Estimated by a model fitted to DFT

{"compound": "Nb2B3(010) [Cmcm]/La2SiO5(100) [P2_1/c] interface", "method": "ML-estimated r²SCAN+rVV10", "remark": "this method failed a lab check: work of separation", "interface separation energy [J/m^2]": 1.8}
{"compound": "I41md TaAs(001) on Pmmn Cu3Al(100)", "method": "ML-estimated r²SCAN+rVV10", "interface separation energy [J/m^2]": 4.1}
{"compound": "ScNi2(110) [Fd-3m]/KI(100) [Fm-3m] interface", "method": "ML-estimated r²SCAN+rVV10", "remark": "this method failed a lab check: work of separation", "interface separation energy [J/m^2]": 0.7}
{"compound": "Rb2O(111) [Fm-3m]/CaO(100) [Fm-3m] interface", "method": "ML-estimated r²SCAN+rVV10", "interface separation energy [J/m^2]": 0.2}